Surrogate-model predictions

m-ZrO₂, Oᵢ–Al_Zr; ML-predicted HSE06; complex binding energy ((Al_Zr–Oᵢ) (q = -3) formed from Al_Zr (q = -1) + Oᵢ (q = -2), positive = bound) 0.05 eV